According to ML-r2SCAN meta-GGA, ScMoN3 (P21/m, #11) has a ZPVE of 78 meV per atom.
At the ML-r2SCAN meta-GGA level, CaCu3 (P63/mmc, #194) shows a T_lum (film thickness 10 nm) of 46.3 %.
At the ML-r2SCAN+rVV10 shifted to the HSE06 gap level, P10H14N8O4S2 (P21/c) shows a linear absorption coefficient (direct transitions, 589 nm) of 0.0 per μm.
At the ML-r2SCAN meta-GGA level, Nd3Al2N4 (Cm, #8) shows an ε″ (interband, 5 eV) of 6.31.